Estimates from a network trained on simulations for known or invented materials (not simulated directly).

When HfZn (Pm-3m) is calculated with ML-r2SCAN, the electrical resistivity at 300 K is 22.2 uOhm cm. When Fe₈Sc₂Y₇B₅ (P6/mmm, No. 191) is calculated with ML-PBEsol, the electrical resistivity at 300 K is 132 uOhm cm. When Na₅Ge₂N (R3̄m, No. 166) is calculated with ML-r2SCAN, the electrical resistivity at 300 K is 39.2 uOhm cm. We ran ML-r2SCAN on LaYIr4 (F-43m) and found that its electrical resistivity at 300 K is 84 uOhm cm. We ran ML-r2SCAN on ScSmSi (I4/mmm, No. 139) and found that its electrical resistivity at 300 K is 75 uOhm cm. We ran ML-r2SCAN on LaPt2CuZn (I-4m2) and found that its electrical resistivity at 300 K is 18.5 uOhm cm. We ran ML-r2SCAN on HfMgLiB₆ (P6̄m2, No. 187) and found that its electrical resistivity at 300 K is 14.3 uOhm cm. We ran ML-PBEsol on Y3Ir4Tl2 (I4/mmm) and found that its electrical resistivity at 300 K is 37.7 uOhm cm. We ran ML-PBEsol with spin–orbit coupling on Sn₃PtLa (I4mm, No. 107) and found that its electrical resistivity at 300 K is 30.6 uOhm cm. We ran ML-PBEsol with spin–orbit coupling on Al₂Ag (Fm3̄m, No. 225) and found that its electrical resistivity at 300 K is 5.6 uOhm cm. When Ga₁₀Zn₃Al₃Tm (P4/mmm, No. 123) is calculated with ML-r2SCAN, the electrical resistivity at 300 K is 13.7 uOhm cm. When Sn₃In₃V₈Ta₄C₆ (P6̄m2, No. 187) is calculated with ML-r2SCAN, the electrical resistivity at 300 K is 30.0 uOhm cm. We ran ML-PBEsol with spin–orbit coupling on Ga₈Zn₃Sr₃ (Immm, No. 71) and found that its electrical resistivity at 300 K is 29.8 uOhm cm. We ran ML-PBEsol with spin–orbit coupling on PdSbAs (P2₁3, No. 198) and found that its electrical resistivity at 300 K is 36.3 uOhm cm. We ran ML-r2SCAN on Au₂Ti₃ (I4/mmm, No. 139) and found that its electrical resistivity at 300 K is 36.7 uOhm cm. We ran ML-PBEsol with spin–orbit coupling on MoTa (Imma, No. 74) and found that its electrical resistivity at 300 K is 7.3 uOhm cm. We ran ML-r2SCAN on Ba12RhCu6 (R-3) and found that its electrical resistivity at 300 K is 132 uOhm cm. We ran ML-PBEsol with spin–orbit coupling on PdCrHf₂ (P4/mmm, No. 123) and found that its electrical resistivity at 300 K is 24.1 uOhm cm. When K2AuGa (R3m) is calculated with ML-r2SCAN, the electrical resistivity at 300 K is 26.8 uOhm cm. When RuPd₆Zn₆Al₃Tb₂ (P4mm, No. 99) is calculated with ML-r2SCAN, the electrical resistivity at 300 K is 19.0 uOhm cm. We ran ML-PBEsol on IrNi₃ (Pmm2, No. 25) and found that its electrical resistivity at 300 K is 12.9 uOhm cm. When FeBiO₄ (I4₁md, No. 109) is calculated with ML-r2SCAN, the electrical resistivity at 300 K is 47 uOhm cm. When AsNi₂W₂ (I4/mmm, No. 139) is calculated with ML-r2SCAN, the electrical resistivity at 300 K is 24.2 uOhm cm. We ran ML-r2SCAN on Pd₁₂Th₃Dy (P3̄m1, No. 164) and found that its electrical resistivity at 300 K is 11.4 uOhm cm.